Properties predicted by machine learning (not calculations)

Bi4Au3La3 (#220), Hf_La, in the growth regime where the defect forms most readily | ML-r²SCAN+rVV10 with HSE06 band edges (remark: further charges may be stable) | formation energy with the Fermi level at midgap 1.2 eV